Crystal, Theory, Work function difference (Bi₂Ru₂O₇ minus TaN) [eV]
Bi₂Ru₂O₇ (100)/cubic TaN (100) junction, ML-r²SCAN+rVV10, 1.53